Machine-learning estimates, not calculations

{"compound": "TbZn(110) on a Ti2InN(0001) substrate", "method": "ML-predicted r²SCAN+rVV10", "work of separation per unit area [J/m²]": 3.22}
{"compound": "NbAs(103) on an AlB2-type YSi2(11-20) substrate", "method": "ML-predicted r²SCAN+rVV10", "work of separation per unit area [J/m²]": 1.61}
{"compound": "NbRh3(110) on a Pt(100) substrate", "method": "ML-predicted r²SCAN+rVV10", "work of separation per unit area [J/m²]": 5.49}
{"compound": "SrF2(110) on an Ag2SeO4(011) substrate", "method": "ML-predicted r²SCAN+rVV10", "work of separation per unit area [J/m²]": 0.72}
{"compound": "ZrCoBi(110) on a KPrS2(10-14) substrate", "method": "ML-predicted r²SCAN+rVV10", "work of separation per unit area [J/m²]": 0.88}
{"compound": "Pd2B(010) on a PbS(100) substrate", "method": "ML-predicted r²SCAN+rVV10", "remark": "this method failed a lab check: work of separation", "work of separation per unit area [J/m²]": 1.19}
{"compound": "Ru(10-10) on a Cd(10-10) substrate", "method": "ML-predicted r²SCAN+rVV10", "work of separation per unit area [J/m²]": 3.18}
{"compound": "Pnma Ca2Sn(001) on Imm2 SrSi6N8(010)", "method": "ML-predicted r²SCAN+rVV10", "work of separation per unit area [J/m²]": 1.7}
{"compound": "V(110) on LiF(001) (rock salt structure)", "method": "ML-predicted r²SCAN+rVV10", "remark": "this method failed a lab check: a work of adhesion's change between two substrates", "interface separation energy [J/m²]": 0.34}
{"compound": "Hf(0001) on a Ba2NF(10-14) substrate", "method": "ML-predicted r²SCAN+rVV10", "remark": "this method failed a lab check: work of separation", "work of separation per unit area [J/m²]": 1.68}
{"compound": "Pm-3m CsPbBr3(100) on P-31m BaSb2O6(11-20)", "method": "ML-predicted r²SCAN+rVV10", "work of separation per unit area [J/m²]": 0.62}
{"compound": "TbMg(100) on a CuGaO2(01-12) substrate", "method": "ML-predicted r²SCAN+rVV10", "remark": "this method failed a lab check: work of separation", "work of separation per unit area [J/m²]": 2.72}
{"compound": "Ag(100) on a LiAlSi(100) substrate", "method": "ML-predicted r²SCAN+rVV10", "remark": "this method failed a lab check: work of separation", "work of separation per unit area [J/m²]": 2.01}
{"compound": "ZrRu(110) on a LaAsTe(001) substrate", "method": "ML-predicted r²SCAN+rVV10", "remark": "this method failed a lab check: work of separation", "work of separation per unit area [J/m²]": 1.77}
{"compound": "MgF2(110) on an AlInAs2(100) [zincblende (110)] substrate", "method": "ML-predicted r²SCAN+rVV10", "work of separation per unit area [J/m²]": 0.41}
{"compound": "Sb(0001) deposited on TaN-terminated ε-Fe2N-structured Ta2N(11−21)", "method": "ML-predicted r²SCAN+rVV10", "remark": "this method has passed no lab check, and failed one on pairs that react", "interface separation energy [J/m²]": 1.77}
{"compound": "FeNi(101) on a VP(10-10) substrate", "method": "ML-predicted r²SCAN+rVV10", "work of separation per unit area [J/m²]": 3.52}
{"compound": "P6/mmm YCo5(0001) on P-3m1 SrMg2Sb2(0001)", "method": "ML-predicted r²SCAN+rVV10", "remark": "this method failed a lab check: work of separation", "work of separation per unit area [J/m²]": 2.52}
{"compound": "KErS2(0001) on a RbHoS2(0001) substrate", "method": "ML-predicted r²SCAN+rVV10", "work of separation per unit area [J/m²]": 1.29}
{"compound": "YZn(110) on a Cd(0001) substrate", "method": "ML-predicted r²SCAN+rVV10", "work of separation per unit area [J/m²]": 1.76}
{"compound": "TiAl(110) on a Si(110) substrate", "method": "ML-predicted r²SCAN+rVV10", "remark": "this method failed a lab check: work of separation", "work of separation per unit area [J/m²]": 2.81}
{"compound": "AlB2-type YSi2(10-10) on an IrO2(110) substrate", "method": "ML-predicted r²SCAN+rVV10", "work of separation per unit area [J/m²]": 3.34}
{"compound": "Im-3m W(100) on C2/m NbAs2(10-1)", "method": "ML-predicted r²SCAN+rVV10", "work of separation per unit area [J/m²]": 3.55}
{"compound": "Ti3AlN(110) on a NbGe2(10-10) substrate", "method": "ML-predicted r²SCAN+rVV10", "work of separation per unit area [J/m²]": 4.79}
{"compound": "Fm-3m CaS(100) on F-43m ZnS(100)", "method": "ML-predicted r²SCAN+rVV10", "work of separation per unit area [J/m²]": 0.6}
{"compound": "Ta2GaC(0001) on a Tm2O2S(0001) substrate", "method": "ML-predicted r²SCAN+rVV10", "remark": "this method failed a lab check: work of separation", "work of separation per unit area [J/m²]": 2.57}
{"compound": "NbRh3(110) on a NiB(111) substrate", "method": "ML-predicted r²SCAN+rVV10", "work of separation per unit area [J/m²]": 4.14}
{"compound": "Fm-3m Ag(111) on P213 PtAl(110)", "method": "ML-predicted r²SCAN+rVV10", "work of separation per unit area [J/m²]": 2.25}
{"compound": "Au(111) deposited on C(111) (diamond type)", "method": "ML-predicted r²SCAN+rVV10", "remark": "this method failed its lab check", "interface separation energy [J/m²]": 0.77}
{"compound": "α-W(100) on a BaMg2As2(0001) substrate", "method": "ML-predicted r²SCAN+rVV10", "remark": "this method failed a lab check: work of separation", "work of separation per unit area [J/m²]": 2.43}
{"compound": "Pd3B(010) on a Cu(111) substrate", "method": "ML-predicted r²SCAN+rVV10", "work of separation per unit area [J/m²]": 2.8}
{"compound": "Cr5B3(001) on a Ca3Ti2O7(100) substrate", "method": "ML-predicted r²SCAN+rVV10", "remark": "this method failed a lab check: work of separation", "work of separation per unit area [J/m²]": 1.93}